# Machine-learning estimates for real and hypothetical materials (not calculations)

Calculations on amorphous As-Se-Ge (39 at.% Se and 21 at.% Ge, balance As) with ML-r2SCAN (remark: a learned potential made the glass) yield a static relative permittivity of 12.2.

Calculations on amorphous tantalum titanium silicon phosphorus oxide (Ta₀.₅Ti₀.₂Si₀.₂P₀.₁O₂.₃) with ML-r2SCAN (remark: a learned potential made the glass) yield a static relative permittivity of 13.3.